# Neural-network predictions for materials that may not exist (not calculations)

Q: What does ML-r2SCAN+rVV10 give for a stack of two GaSiPt3 monolayers (remark: this method failed a lab check)?
A: The W_sep is 0.47 J/m^2.

Q: What does ML-HSE06 + spin-orbit coupling give for the interface of AlAsP (P content 68.75%) with AlGaAs (Al content 18.75%), (001) orientation, at the in-plane lattice constant of GaAs0.875P0.125 (remark: this method failed a lab check)?
A: The VBM of AlAs0.3125P0.6875 relative to Al0.1875Ga0.8125As is -0.7 eV.

Task: estimate the ML-DD-RSH-CAM result for P on B's site in Ga3BP4 (I-42m) (remark: further charges may be stable).
Answer: acceptor level (0/−1) above E_v 1.9 eV

Q: What does ML-r2SCAN+rVV10 give for amorphous Ti78Hf15Ta7 oxide (remark: a learned potential made the glass)?
A: The energy of formation is -3.4 eV/atom.

Task: estimate the ML-r2SCAN+rVV10 result for the B2 VTc(100)/orthorhombic ScAlN2(010) [wurtzite (10-10)] interface, lattice match 2 (remark: this method failed a lab check).
Answer: ideal work of separation 2.9 J/m^2

Task: estimate the ML-DFT-r2SCAN result for Nb3Sn on Si(001), with segregated Al.
Answer: interfacial energy per unit area (γ_int) 0.6 J/m^2

Task: estimate the ML-r2SCAN+rVV10 result for the Cu(001)/CaO(110) (rock salt type) interface (remark: this method failed a lab check).
Answer: ideal work of separation 1.5 J/m^2

Q: What does ML-r2SCAN+rVV10 give for ZrCd3SeS6 (Pnma)?
A: The E_form is -0.9 eV/atom.